Estimated by a model fitted to DFT

crystal, symmetry, system, method, result
"Hf0.5Zr0.5O2 in hafnia's polar orthorhombic form, with Hf and Zr in alternate (001) planes", -, 1NN complex of Ba on the Zr sublattice with an empty O lattice site, ML-HSE06, complex binding energy for total charge +2 1.54 eV
diamond, -, Be in place of one C atom paired with a Na_i interstitial, surrogate HSE06, "binding energy, neutral complex from neutral partners 6.55 eV"
wurtzite ZnO, -, Ga at a site normally held by Zn next to substitutional C on the O site, ML-HSE06, binding energy for E_F pinned at the valence band's top -1.76 eV
zinc-blende GaAs, F-43m, Ga_As substitution paired with a Cl atom at an interstitial site, ML-predicted HSE06, neutral-state association energy 1.56 eV
α-quartz SiO2, -, Na at a site normally held by Si directly beside a single Fe interstitial, ML-HSE06, complex binding energy with E_F at the valence band's top 0.68 eV
wurtzite GaN, -, Fe on the Ga site next to a Nb_Ga substitution, ML-predicted HSE06, pair binding energy at total charge 0 0.69 eV
zinc-blende SiGe, -, "germanium replacing a silicon atom beside beryllium on the silicon site, an ordered alloy", estimated HSE06, complex binding energy with E_F at the conduction band's bottom -0.03 eV
germanium, -, C at a site normally held by Ge and an extra Na atom between lattice sites on neighbouring sites, ML-HSE06, binding energy of the neutral pair -0.13 eV